Machine-learning estimates, not calculations

Formula & Theory & Remark & Work of separation [J/m²] \\
\hline
Nb$_{6}$C$_{5}$(11$\bar{1}$) on SrPd$_{5}$(11$\bar{2}$1) & ML-r2SCAN+rVV10 & - & 3.8 \\
CaAg(010) on GdVO$_{4}$(110) & ML-r2SCAN+rVV10 & this method failed a lab check: work of separation & 1.4 \\
Pd$_{5}$B$_{2}$(100) on Ni$_{3}$Sn$_{4}$(100) & ML-r2SCAN+rVV10 & - & 3.5 \\
Pt$_{3}$Si(11$\bar{1}$) on InPS$_{4}$(100) & ML-r2SCAN+rVV10 & this method failed a lab check: work of separation & 1.1 \\
Pb(100) on Ta$_{5}$Ge$_{3}$(110) & ML-r2SCAN+rVV10 & - & 2.1 \\
Pnma TiB(001) on Pm-3m BaSnO3(100) & ML-r2SCAN+rVV10 & this method failed a lab check: work of separation & 3.3 \\
CoB(110) on YCuO$_{2}$(11$\bar{2}$0) & ML-r2SCAN+rVV10 & this method failed a lab check: work of separation & 2.3 \\
Ti$_{2}$AlN(0001) on PrH$_{2}$(111) & ML-r2SCAN+rVV10 & - & 2.4 \\